Approximate values: calculated results with some random noise added.

At the approximate HSE06 level, the complex binding energy (positive means attraction) for n-type limit, EF = Ec for B on C's site next to Be on C's site in C (Fd-3m) is about -3.95 eV.
If you need the conduction band offset of AlN with respect to In0.1875Al0.8125N for the junction between In0.1875Al0.8125N and AlN grown on AlN(0001), approximate HSE06 with spin–orbit coupling gives 1.52 eV.
Our approximate HSE06 with spin–orbit coupling estimate of the conduction band offset of Hg0.25Cd0.75Se with respect to MgS0.3125Te0.6875 for the junction between MgS0.3125Te0.6875 and Hg0.25Cd0.75Se grown on GaSb(001) is -1.8 eV.
Entry for AlCd in contact with amorphous HfO2 (remark: a learned potential made the glass): approximate r2SCAN unrelaxed interfacial separation energy per unit area = 1.40 J/m2.
Note on the Se–Ta complex (Se_S–Ta_Mo) in 2H-MoS2 (P63/mmc, #194): E(d = 4.61 Å) − E(nearest pair) for q = -1 (lowest found) with approximate r2SCAN is about -0.06 eV.
As for the Mg–Mg complex (Mg_Si–Mg_Si) in beta-N4Si3, the transition level ε(3-/2-) measured from the VBM with approximate PBE0 comes out at 3.06 eV.
The approximate r2SCAN functional places the relative energy when substituting for Ga in the 8th GaAs atomic layer (main interface site = 0) for Ge substituting for Ga or In at the In0.5Ga0.5P/GaAs(001) interface (1.56×10¹⁴ per cm²) at about 0.1 eV.
Density functional theory with approximate r2SCAN puts the solute–vacancy binding energy Eb (Eb > 0 for attraction) for Ge migration by the vacancy mechanism in Rh (Fm-3m, fcc, on Rh's site, paired with a vacancy of Rh) at 0.1 eV.
For substitutional C on Ge or Si sites at the Si0.75Ge0.25/Si(001) interface (0.42×10¹⁴ per cm²) (remark: the alloy is an ordered stand-in), approximate r2SCAN gives the E_seg (relative to bulk Si0.75Ge0.25) as about -0.03 eV.
Based on approximate r2SCAN, the GB segregation energy at the energetically preferred site for I in Ru at 450 K is estimated at -1.73 eV.
With exchange and correlation described by approximate r2SCAN, the segregation energy per defect for a Σ11(113) iridium grain boundary with oxygen segregated to interstices 1 and 2 is -2.09 eV.
